Rough figures, taken from calculations and perturbed at random

According to approximate hybrid DFT (HSE06), a pair made of a Cl-on-S substitution and a Cl-on-S substitution in sphalerite (zinc sulphide) has a complex binding energy for Cl_S⁺ + Cl_S⁺ → (Cl_S–Cl_S)²⁺ (energy released on pairing) of -0.22 eV.

According to approximate hybrid DFT (HSE06), a pair made of a Sn-on-Si substitution and Cu at an interstitial site in α-quartz silica [P3₂21] has a complex binding energy for E_F at midgap (energy released on pairing) of 0.28 eV.

At the approximate hybrid DFT (HSE06) level, interstitial H next to interstitial N in diamond cubic Si [Fd-3m] shows a complex binding energy for Hᵢ⁺ + Nᵢ⁻ → (Hᵢ–Nᵢ)⁰ (energy released on pairing) of 2.81 eV.

At the approximate hybrid DFT (HSE06) level, Al on Mg's site next to a vacancy of O in MgO [Fm-3m] shows a complex binding energy for E_F at midgap (energy released on pairing) of -0.51 eV.

At the approximate hybrid DFT (HSE06) level, F on O's site next to Mg on Hf's site in monoclinic HfO2 [P21/c] shows a complex binding energy for neutral defects (energy released on pairing) of 4.07 eV.

According to approximate hybrid DFT (HSE06), a pair made of a Be-on-Al substitution and a Be-on-Al substitution in AlN (aluminum nitride) has a complex binding energy for neutral defects (energy released on pairing) of -0.42 eV.

At the approximate hybrid DFT (HSE06) level, a pair made of a substitutional Al impurity and a substitutional P impurity in diamond (carbon) shows a complex binding energy for Al_C⁻ + P_C⁺ → (Al_C–P_C)⁰ (energy released on pairing) of -0.42 eV.

According to approximate hybrid DFT (HSE06), a pair made of a Mg-on-Si substitution and an O-on-C substitution in 4H-silicon carbide has a complex binding energy for E_F at the CBM (energy released on pairing) of 2.22 eV.